According to ML-r²SCAN, Y<sub>6</sub>AsN<sub>5</sub> [No. 12] has a reflectance (dip in reflectance) of 24 %.

According to ML-r²SCAN, La<sub>4</sub>Pd<sub>12</sub>Sb [No. 107] has a reflectance (dip in reflectance) of 43 %.

According to ML-r²SCAN, Ca2ZrAu3As4 [P-4m2] has a reflectance (dip in reflectance) of 40 %.

At the ML-r2SCAN+rVV10 level, Na2SnBi3 [Pmn21] shows a reflectance (dip in reflectance) of 54 %.

At the ML-r²SCAN level, NbIrCuIn [F-43m] shows a reflectance (dip in reflectance) of 47 %.

At the ML-r²SCAN level, Ca<sub>9</sub>Al<sub>3</sub>Ga<sub>3</sub>Sn [No. 156] shows a reflectance (dip in reflectance) of 50 %.

According to ML-r2SCAN+rVV10, Ba<sub>3</sub>V<sub>2</sub>ZnAg<sub>2</sub>HgTe<sub>9</sub> [No. 6] has a reflectance (dip in reflectance) of 27 %.

At the ML-r²SCAN level, HfNbPd6 [P-6m2] shows a reflectance (dip in reflectance) of 55 %.

According to ML-r²SCAN, Ca<sub>2</sub>Ir<sub>3</sub>Sn<sub>9</sub> [No. 63] has a reflectance (dip in reflectance) of 51 %.

At the ML-r2SCAN+U level, NiPtO<sub>4</sub> [No. 109] shows a reflectance (dip in reflectance) of 18 %.

At the ML-r²SCAN level, Hf2ZrTa7Nb8 [I4/mmm] shows a reflectance (dip in reflectance) of 42 %.

At the ML-r²SCAN level, AlIr<sub>2</sub>Zn<sub>3</sub>Si<sub>2</sub> [No. 156] shows a reflectance (dip in reflectance) of 39 %.

According to ML-r²SCAN, YTl<sub>2</sub>Ge [No. 62] has a reflectance (dip in reflectance) of 59 %.

According to ML-r²SCAN, Zn<sub>5</sub>Cu<sub>4</sub>Pd<sub>5</sub> [No. 35] has a reflectance (dip in reflectance) of 50 %.

At the ML-r²SCAN level, NbNiRuAg [No. 99] shows a reflectance (dip in reflectance) of 55 %.

According to ML-r2SCAN+rVV10, Ca3ZnSn3Ga2 [P-62m] has a reflectance (dip in reflectance) of 55 %.

At the ML-r²SCAN level, NbRuPtZn [No. 119] shows a reflectance (dip in reflectance) of 53 %.

At the ML-r²SCAN level, Y3Cd9Pd12Rh4 [Pmmm] shows a reflectance (dip in reflectance) of 51 %.

At the ML-r²SCAN level, GdSn [No. 47] shows a reflectance (dip in reflectance) of 43 %.

At the ML-r2SCAN+rVV10 level, Sc<sub>3</sub>NbS<sub>5</sub> [No. 30] shows a reflectance (dip in reflectance) of 24 %.

At the ML-r²SCAN level, Cu<sub>5</sub>Zn<sub>2</sub>Ge [No. 139] shows a reflectance (dip in reflectance) of 53 %.

According to ML-r²SCAN, Li<sub>5</sub>IrSn<sub>2</sub> [No. 115] has a reflectance (dip in reflectance) of 31 %.

At the ML-r²SCAN level, Y<sub>3</sub>Pd<sub>7</sub>Au<sub>2</sub> [No. 166] shows a reflectance (dip in reflectance) of 56 %.

According to ML-r²SCAN, YPdGa<sub>3</sub> [No. 119] has a reflectance (dip in reflectance) of 47 %.

According to ML-r²SCAN, PdZr<sub>2</sub>Ag [No. 160] has a reflectance (dip in reflectance) of 46 %.

At the ML-r²SCAN level, PbY2S3 [P-3m1] shows a reflectance (dip in reflectance) of 18 %.

At the ML-r²SCAN level, Ba<sub>4</sub>Mg<sub>3</sub>Ag [No. 123] shows a reflectance (dip in reflectance) of 41 %.

At the ML-r²SCAN level, Y<sub>10</sub>Mg<sub>4</sub>Mn<sub>3</sub>Fe [No. 64] shows a reflectance (dip in reflectance) of 47 %.

According to ML-r²SCAN, Ca<sub>2</sub>Pu<sub>4</sub>Sc<sub>3</sub>Si<sub>12</sub>Ir<sub>9</sub> [No. 12] has a reflectance (dip in reflectance) of 41 %.

At the ML-r²SCAN level, BaCu<sub>2</sub>Hf [No. 194] shows a reflectance (dip in reflectance) of 39 %.

According to ML-r²SCAN, BaAl<sub>2</sub>Mg<sub>2</sub> [No. 129] has a reflectance (dip in reflectance) of 50 %.

At the ML-r2SCAN+rVV10 level, Mg4SbSe2 [Cmcm] shows a reflectance (dip in reflectance) of 27 %.